Ni7VMn3AcO17 (space group C2/c, No. 15)
functional: ML-r2SCAN+U shifted to the HSE06 gap
Abbe number: 10.4

MgRb2Cl4 (space group P4_2, No. 77)
functional: ML-r2SCAN+rVV10 shifted to the HSE06 gap
Abbe number: 51.0

LiNa3Sb2Se5 (space group Pnma, No. 62)
functional: an ML model of an independent-particle absorption spectrum (r2SCAN, shifted to HSE06's gap)
Abbe number: 5.53

C20H26FPO2 (space group P1, No. 1)
functional: ML-r2SCAN+rVV10 shifted to the HSE06 gap
Abbe number: 34.3

BaCo(PO4)F (space group P212121)
functional: ML-r2SCAN+U shifted to the HSE06 gap
Abbe number: 64

VAgF6 (space group P-1, No. 2)
functional: ML-r2SCAN shifted to the HSE06 gap
Abbe number: 5.05

MgLa6Ge2Se14 (space group P3, No. 143)
functional: ML-r2SCAN shifted to the HSE06 gap
Abbe number: 8.5

TiSr2O4 (space group I4/mmm, No. 139)
functional: ML-r2SCAN shifted to the HSE06 gap
Abbe number: 22.8

V2NbNaO8 (space group Pnma, No. 62)
functional: ML-r2SCAN shifted to the HSE06 gap
Abbe number: 18.4

C5H18N2O21S6V3 (space group P1, No. 1)
functional: ML-r2SCAN+U+rVV10 shifted to the HSE06 gap
Abbe number: 43.9

C14H26Cu2N4Zn10 (space group P-1, No. 2)
functional: ML-r2SCAN+rVV10 shifted to the HSE06 gap
Abbe number: 20.6

Ta5N8F (space group C2/m, No. 12)
functional: ML-r2SCAN shifted to the HSE06 gap
Abbe number: 9.7

KC2N7O6 (space group Pmn2_1, No. 31)
functional: ML-r2SCAN shifted to the HSE06 gap
Abbe number: 18.9

Hg2CdTe2Cl2 (space group C2, No. 5)
functional: ML-r2SCAN+rVV10 shifted to the HSE06 gap
Abbe number: 7.6

ordered Cs0.75Na0.25Cl (space group Cmmm, No. 65)
functional: ML-r2SCAN+rVV10 shifted to the HSE06 gap
Abbe number: 46.9

C39H31PSe4S (space group P1, No. 1)
functional: ML-r2SCAN+rVV10 shifted to the HSE06 gap
Abbe number: 13.2